At the ML-r²SCAN+rVV10 level, Ag$_4$I$_2$BrCl (I-42m) shows a CBM effective mass of 0.25 m₀.
According to ML-r²SCAN, Ca$_3$ZnO$_4$ (Pmmm) has a CBM effective mass of 0.4 m₀.
According to ML-r²SCAN+rVV10, N$_7$H$_7$BF$_3$KO (Pca2$_1$) has a CBM effective mass of 13 m₀.
According to ML-r²SCAN+rVV10, Na$_2$CaBr$_4$ (I4/mmm) has a CBM effective mass of 0.4 m₀.
According to ML-r²SCAN+U, Ta$_4$O$_{11}$ (Pc) has a CBM effective mass of 2.0 m₀.
According to ML-r²SCAN, melilite-type Er$_2$Be$_2$SiO$_7$ has a CBM effective mass of 0.6 m₀.
According to ML-r²SCAN+rVV10, C$_8$H$_{14}$K$_2$O$_{12}$ (P2$_1$/c) has a CBM effective mass of 8 m₀.
At the ML-r²SCAN level, CsRbBiF5 (P-1) shows a CBM effective mass of 1.9 m₀.
At the ML-r²SCAN level, KNbO$_2$F$_2$ (Ama2) shows a CBM effective mass of 0.9 m₀.
According to ML-r²SCAN, distrontium silicide (Pnma) has a CBM effective mass of 0.3 m₀.
According to ML-r²SCAN+rVV10, RbGdGeBr$_6$ (P312) has a CBM effective mass of 26 m₀.
At the ML-r²SCAN+U level, SrBiFe$_4$O$_7$ (P2$_1$) shows a CBM effective mass of 6 m₀.